Estimated by a model fitted to DFT

crystal & method & remark & result \\
\hline
TiN (001)/Nb-terminated 211 MAX-structured Nb$_{2}$AlC (0001) stack & estimated r2SCAN+rVV10 & this method has passed no lab check, and failed one on pairs that react & work of interfacial separation per unit area 3 J m-2 \\
tetragonal V$_{3}$B$_{2}$ (110) on a tetragonal HfH$_{2}$ (112) substrate & estimated r2SCAN+rVV10 & - & interface separation energy 3.5 J m-2 \\
rhombohedral Ca$_{2}$AsI (10$\bar{1}$4) on a cubic ZnTe (100) substrate & estimated r2SCAN+rVV10 & - & interface separation energy 0.9 J m-2 \\
tetragonal MoO$_{2}$ (001) on a cubic TbMg (100) substrate & estimated r2SCAN+rVV10 & - & interface separation energy 3.8 J m-2 \\
monoclinic HfTe$_{3}$ (001) on a hexagonal La (0001) substrate & estimated r2SCAN+rVV10 & - & interface separation energy 2.1 J m-2 \\
cubic Nb$_{3}$Au (100) on an orthorhombic Y$_{3}$TaO$_{7}$ (100) substrate & estimated r2SCAN+rVV10 & this method failed a lab check: work of separation & interface separation energy 2 J m-2 \\
cubic Ag (100) on a tetragonal TaO$_{2}$ (110) substrate & estimated r2SCAN+rVV10 & - & interface separation energy 1.2 J m-2 \\
F-43m ZnSe(111)B on Cmcm AgCuS(001) & estimated r2SCAN+rVV10 & - & interface separation energy 1.5 J m-2 \\
monoclinic CuAl (001) on a cubic RuSe$_{2}$ (100) substrate & estimated r2SCAN+rVV10 & this method failed a lab check: work of separation & interface separation energy 1.6 J m-2 \\
tetragonal ZnF$_{2}$ (110) on a cubic KHgF$_{3}$ (100) substrate & estimated r2SCAN+rVV10 & - & interface separation energy 1.1 J m-2 \\
Pm-3m PdCu3(110) on Pnma BaI2(100) & estimated r2SCAN+rVV10 & this method failed a lab check: work of separation & interface separation energy 0.8 J m-2 \\
cubic YAg (111) on a SiC (110) (F$\bar{4}$3m) substrate & estimated r2SCAN+rVV10 & this method failed a lab check: work of separation & interface separation energy 2.8 J m-2 \\
Cr (110)/rutile-structured SnO$_{2}$ (100) stack & estimated r2SCAN+rVV10 & this method failed a lab check: a work of adhesion's change between two substrates & work of interfacial separation per unit area 4 J m-2 \\
Im-3m Li(111) on I-42d CuAlS2(101) & estimated r2SCAN+rVV10 & this method failed a lab check: work of separation & interface separation energy 1.5 J m-2 \\
cubic TmIn$_{3}$ (100) on a trigonal Ta$_{2}$N (10$\bar{1}$0) substrate & estimated r2SCAN+rVV10 & - & interface separation energy 2.8 J m-2 \\
Pm-3m ScPt3(110) on Fm-3m LaBi(100) & estimated r2SCAN+rVV10 & - & interface separation energy 2.6 J m-2 \\
P-6m2 WN(0001) on I4/mcm Ta2Si(101) & estimated r2SCAN+rVV10 & - & interface separation energy 6.2 J m-2 \\
hexagonal Nb$_{2}$GaC (0001) on an orthorhombic BaCu$_{2}$Se$_{2}$ (100) substrate & estimated r2SCAN+rVV10 & this method failed a lab check: work of separation & interface separation energy 3.2 J m-2 \\
F-43m AlP(110) on R-3c LaAlO3(11-20) & estimated r2SCAN+rVV10 & - & interface separation energy 2.3 J m-2 \\
Fm-3m K2Te(110) on I-42m Cu2ZnSiTe4(001) & estimated r2SCAN+rVV10 & - & interface separation energy 0.4 J m-2 \\
La (111)/rock salt-structured ZrN (110) stack & estimated r2SCAN+rVV10 & this method has passed no lab check, and failed one on pairs that react & work of interfacial separation per unit area 2.9 J m-2 \\
cubic Mo (110) on a cubic FeRh (111) substrate & estimated r2SCAN+rVV10 & - & interface separation energy 4.6 J m-2 \\
Sr(001) on Sn-ended Zr2SnC(0001) (211 MAX structure) & estimated r2SCAN+rVV10 & this method has passed no lab check, and failed one on pairs that react & work of interfacial separation per unit area 2 J m-2 \\
Fd-3m C(111) on Cmc21 Ag5SbS4(010) & estimated r2SCAN+rVV10 & - & interface separation energy 2.2 J m-2 \\
hexagonal V$_{2}$GaC (0001) on an orthorhombic GeS (100) substrate & estimated r2SCAN+rVV10 & this method failed a lab check: work of separation & interface separation energy 2.9 J m-2 \\
I4/m Nb21S8(110) on Fm-3m Ag(110) & estimated r2SCAN+rVV10 & - & interface separation energy 2.9 J m-2 \\
hexagonal Hf$_{5}$Ge$_{3}$ (0001) on a cubic CoAl (111) substrate & estimated r2SCAN+rVV10 & - & interface separation energy 4.6 J m-2 \\
cubic Pb (100) on a tetragonal Pr$_{2}$O$_{2}$Te (101) substrate & estimated r2SCAN+rVV10 & this method failed a lab check: work of separation & interface separation energy 0.6 J m-2 \\
Pm-3m TaIr3(100) on I41/a BaWO4(112) & estimated r2SCAN+rVV10 & this method failed a lab check: work of separation & interface separation energy 1.4 J m-2 \\
cubic NdHg (111) on a hexagonal Ti$_{2}$GaC (0001) substrate & estimated r2SCAN+rVV10 & - & interface separation energy 3 J m-2 \\
cubic KMgF$_{3}$ (100) on a tetragonal ZnGa$_{2}$Te$_{4}$ (100) substrate & estimated r2SCAN+rVV10 & - & interface separation energy 0.2 J m-2 \\
hexagonal Ni$_{3}$N (0001) on a rhombohedral TlErS$_{2}$ (0001) substrate & estimated r2SCAN+rVV10 & this method failed a lab check: work of separation & interface separation energy 0.9 J m-2 \\